Q: What does ML-r2SCAN give for the (001) surface of HfSn3O8 (space group P-421m)?
A: The ionization energy is 7.4 eV.

Q: What does ML-HSE06 with spin–orbit coupling give for the junction between ZnSe₀.₈₁₂₅S₀.₁₈₇₅ and In₀.₃₁₂₅Al₀.₆₈₇₅As₀.₇₅P₀.₂₅, coherently strained to (001)-oriented GaSb (remark: this method failed a lab check)?
A: The electron barrier from the first layer into the second is 0.3 eV.

Q: What does ML-HSE06 give for a (0001) slab of sodium palladium gallium fluoride (NaPdGaF₆) (space group P-31c) (from the bulk band edges)?
A: The ionization energy is 9.0 eV.

Q: What does ML-r²SCAN+rVV10 with HSE06 band edges give for P63/mmc Hf(0001) on P63mc AlN(0001)B, fit 3 (remark: this method failed a lab check)?
A: The electron barrier is 1.5 eV.

Task: estimate the ML-r2SCAN result for Ti₁₀Ca₂Na₂C₂N₇ (space group P3m1).
Answer: mean linear thermal expansion at 300 K 9 ppm/K

Q: What does ML-r2SCAN give for Ba₂InSb₂As₄Au₆ (space group C2/m)?
A: The bulk modulus is 70 GPa.

Task: estimate the ML-r²SCAN+rVV10 with HSE06 band edges result for I4/mmm Li2CN2(101) on P3221 SiO2(10-10).
Answer: valence offset (film less substrate) 2.6 eV

Task: estimate the ML-HSE06 result for indium incorporated on the cadmium sublattice in cadmium beryllium telluride (CdBeTe₂) (space group I-42d) (remark: further charges may be stable).
Answer: transition level above valence band (+1/0) 1.9 eV

Task: estimate the ML model of a dielectric-dependent hybrid with spin–orbit coupling result for Ba0.5Sr0.5ZrO3/SrSnO3 on GdScO3(001) (remark: this method failed a lab check).
Answer: hole barrier from the first layer into the second 0.3 eV

Task: estimate the ML-r²SCAN+rVV10 result for the Sr-terminated SrZrO₃(101)–Cu₃Au(111) interface (remark: this method failed a lab check).
Answer: work of separation 1.0 J/m²

Task: estimate the ML-r²SCAN+rVV10 result for glassy (In₂O₃)₀.₄₄₉(ZnO)₀.₃₀₄(SiO₂)₀.₂₄₆ (remark: a learned potential made the glass).
Answer: formation energy -2.0 eV/atom

Task: estimate the ML-HSE06 result for a vacant indium site in yttrium indium hafnium sulfide (YInHfS₄) (space group Cmcm) (remark: further charges may be stable).
Answer: transition level above valence band (0/-1) 0.1 eV